A machine-learned model estimated all of the following values to approximate the stated functional; they are not calculations or measurements. Some random noise has been added.

With exchange and correlation described by estimated HSE06, the incremental interstitial binding energy for an extra niobium atom between lattice sites trapped by the Zn2V cluster in diamond cubic Si (remark: all defects neutral) is 2.4 eV.
According to estimated HSE06, the binding energy Eb for neutral defects (positive means attraction) for H at an interstitial site paired with substitutional Y (H(i)–Y(Ge)) in Ge equals about 2.1 eV.
For a substitutional Cd impurity neighboring a substitutional Li impurity (Cd_Si–Li_Si) in diamond cubic Si (Fd-3m), the association energy (neutral pair from neutral constituents, energy cost of separating the pair) expected from estimated HSE06 is 1.7 eV.
In this work, the pairing energy for neutral pair from neutral constituents (isolated defects minus complex) for a Mo–Ag defect pair (Mo$_\text{Si}$–Ag$_\text{i}$) in diamond cubic Si at the estimated HSE06 level is about 2.8 eV.
The short answer is that the estimated HSE06 interstitial-to-cluster binding energy for a dopant-vacancy complex of composition Sb2V in elemental silicon-I with one palladium atom in an interstitial position attached (remark: all defects neutral) is 3.00 eV.
The estimated HSE06 result for the interstitial trapping energy of a single vanadium interstitial trapped by a vacancy decorated with three Se on adjacent substitutional sites in diamond cubic silicon (Fd$\bar{3}$m, No. 227) (remark: all defects neutral) is 1.32 eV.
The estimated HSE06 functional places the pair binding energy (positive = bound) for neutral defects for Cd on Ge's site next to Mn on Ge's site in zinc-blende SiGe (F-43m, an ordered alloy) at about 1.04 eV.
For reference, the estimated HSE06 pairing energy for neutral pair from neutral constituents (energy cost of separating the pair) for a pair made of substitutional Fe on the Ge site and substitutional Sc on the Ge site in zinc-blende SiGe (modeled as an ordered alloy) is 0.6 eV.
Density functional theory with estimated HSE06 puts the pair binding energy (positive if bound) for neutral defects for the Cr_Ge-Zn_Ge complex in diamond-cubic Ge (Fd-3m, cubic) at about 0.16 eV.
Within the estimated HSE06 approximation, the interstitial trapping energy for the sulfur interstitial bound to the CV cluster in diamond-cubic Ge (Fd-3m) (remark: all defects neutral) takes the value 4.3 eV.
What does estimated HSE06 give for the complex binding energy for neutral pair from neutral constituents (positive if bound) of a fluorine–iron defect pair (F_i–Fe_i) in zinc-blende Si0.5Ge0.5 (F-43m, ordered mixed crystal)? about 0.77 eV.
